# Learned estimates of DFT results for possibly hypothetical materials (not calculations)

Within ML-HSE06, the tetragonal Rb3AuF7(110) surface [P4/mbm, tetragonal] (from the bulk band edges) is found to have an ionisation energy of 6.75 eV.
Within ML-r2SCAN, amorphous SiO2/HfO2 with a mixed-oxide dipole layer (50% Dy, 50% Po) (remark: a learned potential made the glass; this method failed a lab check; the HfO2 is largely crystalline) is found to have a threshold voltage shift of -0.721 V.
Within ML-r2SCAN+rVV10, Ge4H12N2ZnO6S2 [P21/c] is found to have a bulk modulus K of 21.4 GPa.
Within ML-r2SCAN+rVV10, the AlN(11−20)–W(110) interface (remark: this method failed a lab check) is found to have a work of separation of 2.67 J m-2.
Within ML-r2SCAN+U+rVV10, the rhombohedral AlBO3(01-15) surface [R-3c, rhombohedral] is found to have an ionisation energy of 7.74 eV.
a ZnO/InxAl1−xN (x = 0.375) heterostructure, strained to ZnO (10−10) was studied in ML-HSE06 + SOC (remark: this method failed a lab check), where its hole barrier from ZnO into In0.375Al0.625N equals 0.07 eV.
Within ML-r2SCAN, trigonal LiB2C2 [P-3m1, trigonal] is found to have a Drude plasma frequency of 4.84 eV.
hexagonal Hf3CoMn3Ge2 [P-62m, hexagonal] was studied in ML-r2SCAN, where its bulk modulus K equals 130 GPa.